# Learned estimates of DFT results for possibly hypothetical materials (not simulated directly)

Q: What does ML-r2SCAN meta-GGA give for RuCrTiSi (space group F-43m)?
A: The estimated band gap is 0.00 eV.

Q: What does ML-HSE06 hybrid DFT give for vanadium substituting for Zn in Zn2SeS (space group P-4m2) (remark: further charges may be stable)?
A: The transition level above valence band (+1/0) is 1.42 eV.

Task: estimate the ML-r²SCAN+rVV10 result for the Au(001)–MgTiO3(0001) (ilmenite type) interface (remark: this method failed a lab check).
Answer: work of separation 0.77 J/m²

Q: What does ML-r²SCAN, quasi-harmonic to first order give for YCoC (space group P42/mmc)?
A: The mean linear thermal expansion at 300 K by r2SCAN is 5.5 10⁻⁶/K.

Q: What does ML-HSE06 hybrid DFT give for BaCo4F12 (space group C2/m)?
A: The estimated band gap is 1.50 eV.

Q: What does an ML model of a learned potential give for (TeO2)0.919(Ta2O5)0.081 glass?
A: The density is 5.00 g/cm³.

Task: estimate the ML-r2SCAN meta-GGA result for TaTi3N2 (101) (space group Cmcm).
Answer: surface energy 2.48 J/m²

Q: What does ML-r²SCAN+rVV10 with HSE06 band edges give for a Nb(100) [Im-3m]/Hf2N2S(01-11) [P-3m1] stack, coincidence cell 3 (remark: this method failed a lab check)?
A: The electron barrier is 0.13 eV.